| crystal | space group | functional | result |
|---|---|---|---|
| triclinic HfSr₆SiO₁₀ | P1̄ | ML-r²SCAN + SOC | r²SCAN bandgap including SOC 4.1 eV |
| cubic Pb (100) grown on cubic LaZn (110) | - | ML-r²SCAN+rVV10 | ΔΦ (Pb relative to LaZn) 0.7 eV |